Surrogate-model predictions

zinc chloride (110) (Pna2_1) covered by zirconium dichloride (0001) (R3m); ML-predicted r2SCAN+rVV10; work of interfacial separation 0.24 J/m²
Pm-3m LaB6(111) on Fm-3m ScSb(100); ML-predicted r2SCAN+rVV10; work of interfacial separation 0.96 J/m²
Cmcm LaRh(001) on P-62m Pd2Si(0001); ML-predicted r2SCAN+rVV10; work of interfacial separation 2.82 J/m²
AuZn(111) (Pm-3m) covered by ZrRh3(100) (Pm-3m); ML-predicted r2SCAN+rVV10; work of interfacial separation 3.82 J/m²
Fm-3m K2Se(110) on Fm-3m Rb2Te(111); ML-predicted r2SCAN+rVV10; work of interfacial separation 0.29 J/m²
cadmium fluoride (110)–aluminum(111) interface; ML-predicted r2SCAN+rVV10 (remark: this method failed a lab check: a work of adhesion's change between two substrates); work of separation (WoS) 1.43 J/m²
beryllium telluride (110) (F-43m) covered by Ga2AsP(112) (P-4m2) [zincblende (110)]; ML-predicted r2SCAN+rVV10; work of interfacial separation 1.5 J/m²
lanthanum(111) (Fm-3m) covered by Ti2GaN(0001) (P6_3/mmc); ML-predicted r2SCAN+rVV10; work of interfacial separation 2.87 J/m²
copper(II) sulfide (0001) (P6_3/mmc) covered by scandium monosilicide (010) (Cmcm); ML-predicted r2SCAN+rVV10; work of interfacial separation 2.43 J/m²
niobium carbide (100) (Fm-3m) covered by PtAl(110) (P2_13); ML-predicted r2SCAN+rVV10; work of interfacial separation 2.08 J/m²
yttrium tetraboride (110) (P4/mbm) covered by nickel antimonide (10-10) (P6_3/mmc); ML-predicted r2SCAN+rVV10; work of interfacial separation 2.34 J/m²
calcium tungstate (001)–cerium(111) interface; ML-predicted r2SCAN+rVV10 (remark: this method failed a lab check: a work of adhesion's change between two substrates); work of separation (WoS) 1.33 J/m²
P213 CoSi(100) on I4/mmm BaO2(001); ML-predicted r2SCAN+rVV10 (remark: this method failed a lab check: work of separation); work of interfacial separation 1.96 J/m²
Bi2Al4O9(001) (Pbam) covered by potassium magnesium hydride (100) (Pm-3m); ML-predicted r2SCAN+rVV10; work of interfacial separation 0.45 J/m²
gold(111) (Fm-3m) covered by potassium(111) (Im-3m); ML-predicted r2SCAN+rVV10; work of interfacial separation 1.35 J/m²
P-3m1 SiTe2(10-10) on Fm-3m Pd(111); ML-predicted r2SCAN+rVV10; work of interfacial separation 2.47 J/m²
Fm-3m Yb(100) on Pnma MoGe2(101); ML-predicted r2SCAN+rVV10; work of interfacial separation 2.56 J/m²
PrMg2(111) (Fd-3m) covered by PtCoO2(0001) (R-3m); ML-predicted r2SCAN+rVV10; work of interfacial separation 5.35 J/m²
cadmium selenide (10-10) (P6_3mc) covered by NbAu2(10-11) (P6/mmm); ML-predicted r2SCAN+rVV10 (remark: this method failed a lab check: work of separation); work of interfacial separation 1.29 J/m²
sodium magnesium fluoride (001) (Pnma) covered by barium fluoride (110) (Fm-3m); ML-predicted r2SCAN+rVV10; work of interfacial separation 0.51 J/m²
Fm-3m Rb2TeCl6(100) on Fm-3m PrN(100); ML-predicted r2SCAN+rVV10; work of interfacial separation 0.29 J/m²
Fm-3m Co2MnGa(110) on P63/mmc Ru(0001); ML-predicted r2SCAN+rVV10; work of interfacial separation 5.08 J/m²
LuPd(100) (Pm-3m) covered by tungsten(100) (Im-3m); ML-predicted r2SCAN+rVV10; work of interfacial separation 3.89 J/m²
R-3c AlF3(10-11) on Fm-3m K2Te(111); ML-predicted r2SCAN+rVV10; work of interfacial separation 0.34 J/m²
sodium(100) (Im-3m) covered by Ru2B3(10-10) (P6_3/mmc); ML-predicted r2SCAN+rVV10; work of interfacial separation 1.62 J/m²
germanium selenide (100) (Pnma) covered by sodium(100) (Im-3m); ML-predicted r2SCAN+rVV10 (remark: this method failed a lab check: work of separation); work of interfacial separation 0.67 J/m²
cobalt(10-10) (P6_3/mmc) covered by Co2FeAl(100) (Fm-3m); ML-predicted r2SCAN+rVV10; work of interfacial separation 4.37 J/m²
Pm-3m CoAl(111) on P-6m2 NbN(10-10); ML-predicted r2SCAN+rVV10; work of interfacial separation 3.3 J/m²
magnesium diboride (0001) (P6/mmm) covered by ZrPtGe(100) (Pnma); ML-predicted r2SCAN+rVV10; work of interfacial separation 4.74 J/m²
Fm-3m YH2(110) on Fm-3m Pt(110); ML-predicted r2SCAN+rVV10; work of interfacial separation 4.12 J/m²
Hf3Ge2(100) (P4/mbm) covered by YIr2(110) (Fd-3m); ML-predicted r2SCAN+rVV10; work of interfacial separation 4.51 J/m²
Si3Ge(110) (P-4m2) [diamond structure (100)] covered by iron platinum (100) (P4/mmm); ML-predicted r2SCAN+rVV10 (remark: this method failed a lab check: work of separation); work of interfacial separation 3.47 J/m²